Machine-learning estimates for materials that may not exist (not calculations)

ML-DFT (r2SCAN) predicts that NbScHf2N4 (space group No. 74) has a width of hyperbolic range of 0.000 eV.

ML-DFT (r2SCAN) predicts that BaSc (space group No. 51) has a lowest plasma frequency of 1.15 eV.

ML-DFT (r2SCAN) gives HfNb2Sb (space group Cmcm) (remark: probably metallic, and in good metals electrons carry most of the heat) a minimum lattice thermal conductivity of 0.681 W/(m K).

ML-r2SCAN+rVV10 gives Mg3ZnSe4 (space group No. 60) (evaluated at temperature T = 300 K) a lattice thermal conductivity in 100 nm grains of 3.31 W/(m K).

ML-DFT (r2SCAN) predicts that LaMg11Ir (space group C2/m) has a resistivity times mean free path of 18.9 ×10⁻¹⁶ Ω m².

ML-HSE06 + SOC predicts that In0.3125Ga0.6875As0.0625Sb0.9375/Al0.25Ga0.75As0.1875Sb0.8125, pseudomorphic on InP(001) has an estimated first layer's gap of 0.367 eV.

ML-DFT (r2SCAN) gives Nb2IrGa3 (space group No. 194) a states at the Fermi level of 0.461 per eV per atom.

ML-DFT (r2SCAN) gives Sr2Pd3ScSn4 (space group P-4m2) an interband ε2 (5 eV) of 6.30.